(112)-oriented MgMnCrSeS3 surface (#8) by ML-r²SCAN → surface formation energy 0.6 J/m²
Mg2TaVO6 (#146) by ML-HSE → estimated energy gap 3.1 eV
LuScAs2 (#186), V_Sc× defect, scandium-rich environment by ML-r²SCAN → formation energy 5.7 eV
aluminum(001) on top of Ca-ended calcium zirconate (010) by ML-r2SCAN+rVV10 (remark: this method failed a lab check) → work of separation (WoS) 1.2 J/m²
K5Nb2S4Cl9 (#71), V_S defect by ML-r2SCAN+rVV10 with HSE06 band edges (remark: further charges may be stable) → charge-state transition level (0/-1) referenced to the VBM 2.3 eV
cation-ordered rock-salt lithium orthoniobate (100)/rhombohedral boron(01-12) by ML-r2SCAN+rVV10 with HSE06 band edges → valence-band offset (Li3NbO4 minus B) -4.1 eV
C6H5N3O (#14), V_C defect by ML-HSE (remark: further charges may be stable) → charge-state transition level (+1/0) referenced to the VBM 0.2 eV
LiBaSb (Pnma), Si on Sb's site by ML-DD-RSH-CAM (remark: further charges may be stable) → charge-state transition level (0/-1) referenced to the VBM 0.4 eV
Al0.875Ga0.125As0.6875P0.3125/In0.3125Al0.25Ga0.4375As heterostructure, (001) orientation, at the in-plane lattice constant of Al0.75Ga0.25P by ML-HSE06 with spin–orbit coupling (remark: this method failed a lab check) → valence-band offset (Al0.875Ga0.125As0.6875P0.3125 minus In0.3125Al0.25Ga0.4375As) -0.7 eV
CaFe4Ga8 (#139) by ML-GGA-PBEsol → electron-phonon resistivity at 300 K 33 μΩ-cm
(112)-oriented YCu6Au6 surface (#71) by ML-r²SCAN → surface formation energy 1.3 J/m²
Ni4IrPd3 (C2/m) by ML-r²SCAN → E_f 0.1 eV per atom
Cu2CdIn2S5 (#8), F_S defect by an ML model of the study of a defect (r2SCAN, against HSE06's band edges) (remark: further charges may be stable) → defect formation energy E_f (EF at midgap, most favorable chemical potentials) 0.9 eV
Y4MnBi2Te7S3 (Cm) by ML-r2SCAN and r2SCAN+rVV10 → εs 30
Cu3MnO3 (C2/m) by ML-r2SCAN+U → E_f -1.0 eV per atom
AgBiGe2S6 (#15) by ML-GW (G₀W₀@r2SCAN) → estimated energy gap 2.0 eV
silver(001) on top of potassium bromide (110) by ML-r2SCAN+rVV10 (remark: this method failed a lab check) → work of separation (WoS) 0.4 J/m²
sodium tantalate/Ba0.5Ca0.5Zr0.75Ti0.25O3 heterostructure, (001) orientation, at the in-plane lattice constant of AgNbO3 by an ML model of a dielectric-dependent hybrid with spin–orbit coupling (remark: this method failed a lab check) → conduction-band offset (Ba0.5Ca0.5Zr0.75Ti0.25O3 minus NaTaO3) 0.2 eV
Ag2CdSiTe4 (#121), pair of Ag_Cd and Cd_Ag antisite defects, charge: 0 by ML-r2SCAN+rVV10 → ΔE for site exchange of a nearby atom pair 0.1 eV
In11MgSn4Te16 (#8) by ML-HSEsol → estimated energy gap 0.0 eV
SrZnS2 (Pnma) by ML-evGW0 → estimated energy gap 4.1 eV
Fr2PtS2 (#71) by ML-r²SCAN → estimated energy gap 1.5 eV
BaSrZnTeO6 (P42/nnm), neutral Ba vacancy, Ba-rich by ML-r²SCAN → formation energy 10.2 eV
Hf5Ti15Si12Ge4 (P-62m), (10-10) surface by an ML model of the study of adsorption in HSE06+D4 (starting from r2SCAN's structures) → O* adsorption energy ΔE_ads (hybrid DFT, HSE06+D4) -2.8 eV
Bi(0001) on Sb2O3(100) (valentinite structure) by ML-r2SCAN+rVV10 (remark: this method failed a lab check) → work of separation (WoS) 0.2 J/m²
CsTa3O8 (#14) by ML-r²SCAN → isotopically pure average lattice thermal conductivity at room temperature (r2SCAN, BTE) 2.1 W m⁻¹ K⁻¹
Hf2NbFe12Co18Si3 (#99) by ML-r²SCAN → bulk modulus B0 201 GPa
Ti12Nb2Al7Zn4 (#111) by ML-r²SCAN → bulk modulus B0 121 GPa
CaV2(HAsO4)(AsO4)2 (#14) by ML-HSE → estimated energy gap 3.3 eV
Zn2GeP2Se (#119) by ML-r²SCAN → isotopically pure average lattice thermal conductivity at room temperature (r2SCAN, BTE) 25 W m⁻¹ K⁻¹
lanthanum scandate/BaTixGe1−xO3 (x = 0.75) heterostructure, (001) orientation, at the in-plane lattice constant of SrTiO3 by an ML model of a dielectric-dependent hybrid with spin–orbit coupling (remark: this method failed a lab check) → valence-band offset (LaScO3 minus BaTi0.75Ge0.25O3) -0.1 eV
a-SiO2/(Ba,Li)Ox/a-HfO2 (interlayer with Ba:Li = 50:50 and 3.6×10¹⁴ cations cm⁻²) by ML-r²SCAN (remark: a learned potential made the glass; this method failed a lab check; the HfO2 is largely crystalline) → threshold voltage shift -1.20 V